ML-r²SCAN+D3 gives Se0.43Ge0.28Sb0.17S0.12 glass (remark: a learned potential made the glass) a formation energy of -0.2 eV/atom.
ML-r²SCAN predicts that tetragonal Ca11InCo13Au2 (P4_2/ncm, no. 138) has a plasma frequency of 2.5 eV.
ML-r²SCAN predicts that BaTa2Nb5O9 (P4/mmm) has a formation energy of -2.6 eV per atom.
ML-HSE06 gives tetragonal thorium monotelluride (I4_1md, no. 109) an estimated band gap of 0.0 eV.
ML-r²SCAN+U and HSE06 predicts that orthorhombic manganese(II) orthosilicate (Pbam, no. 55) has a static dielectric constant of 15.
ML-r²SCAN with HSE06 band edges predicts that a Ra self-interstitial in tetragonal Ra2HfO4 (I4/mmm, no. 139) (defect formation energy minimized over growth conditions) (remark: further charges may be stable) has a formation energy with Fermi level in mid gap of 3.1 eV.
ML-r²SCAN+rVV10 gives monoclinic Zn2CdBi2 (P2_1/m, no. 11) a bulk modulus of 47 GPa.
ML-r²SCAN gives tetragonal TiGa3Pt10 (P4/mmm, no. 123) an estimated band gap of 0.0 eV.
ML-r²SCAN predicts that orthorhombic Ti2AuSn (Cmcm, no. 63) has a formation energy of -0.4 eV per atom.
ML-r²SCAN predicts that trigonal Sr5Nb4O15 (P-3m1, no. 164) (300 K) has an isotopically pure lattice thermal conductivity of 2.3 W/(m K).
ML-r²SCAN+rVV10 gives hexagonal BaSr3Li4Sb4 (P6_3/mmc, no. 194) an electron effective mass of 0.5 electron masses.
ML-r²SCAN+rVV10 predicts that a dilute Mn impurity in rhombohedral elemental antimony (R-3m, no. 166) has a heat of solution from its element of 0.6 eV.